- ZnO (10-10) contacted by Ni3Ge: ML-r2SCAN meta-GGA γ_int 1.5 J m-2
- Hf on 4H-SiC(000-1): ML-r2SCAN meta-GGA γ_int -0.5 J m-2
- InP (001) contacted by Y3Si5: ML-r2SCAN meta-GGA γ_int -0.1 J m-2
- Ti2AlN on β-Ga2O3(001): ML-r2SCAN meta-GGA γ_int -3.3 J m-2
- AlGaSb2 (110) contacted by Mo2N: ML-r2SCAN meta-GGA γ_int 0.9 J m-2
- 6H-SiC (000-1) contacted by α-FeSi2: ML-r2SCAN meta-GGA γ_int 1.5 J m-2
- ZnSe (001) contacted by Mo2C: ML-r2SCAN meta-GGA γ_int 1.7 J m-2
- CdSe (0001) contacted by Mg2La: ML-r2SCAN meta-GGA γ_int -2.1 J m-2
- AlGaN2 (000-1) contacted by Nb3Ir: ML-r2SCAN meta-GGA γ_int 1.0 J m-2
- diamond (111) contacted by HfPt3: ML-r2SCAN meta-GGA γ_int 4.1 J m-2
- 6H-SiC (0001) contacted by Cr3Ge: ML-r2SCAN meta-GGA γ_int 2.5 J m-2
- c-BN (001) contacted by ErGa3: ML-r2SCAN meta-GGA γ_int 3.2 J m-2
- β-Ga2O3 (001) contacted by LaPt5: ML-r2SCAN meta-GGA γ_int 0.7 J m-2
- GaN (0001) contacted by YH2: ML-r2SCAN meta-GGA γ_int 0.8 J m-2
- CdTe (001) contacted by Pd5In3: ML-r2SCAN meta-GGA γ_int 0.7 J m-2
- CdZnTe2 (001) contacted by Hf2Ni: ML-r2SCAN meta-GGA γ_int 0.3 J m-2
- La2Ni3 on GaAs(001): ML-r2SCAN meta-GGA γ_int -1.9 J m-2
- ZnO (10-10) contacted by VAu2: ML-r2SCAN meta-GGA γ_int 0.4 J m-2
- LuB2 on InAlAs2(001): ML-r2SCAN meta-GGA γ_int 0.8 J m-2
- ScPt on ZnO(0001): ML-r2SCAN meta-GGA γ_int -3.5 J m-2
- diamond (001) contacted by VZn3: ML-r2SCAN meta-GGA γ_int 3.9 J m-2
- YIr on ZnSe(110): ML-r2SCAN meta-GGA γ_int -0.7 J m-2
- AlN (000-1) contacted by Eu: ML-r2SCAN meta-GGA γ_int 1.1 J m-2
- O-terminated diamond (001) contacted by HfPt3: ML-r2SCAN meta-GGA γ_int -1.6 J m-2